Estimates for ideal, clean interfaces

{"formula": "Fm-3m GdSb(100) on F-43m ZnTe(100)", "xc": "surrogate r2SCAN+rVV10", "remark": "this method failed a lab check: work of separation", "ideal work of separation [J/m2]": 0.99}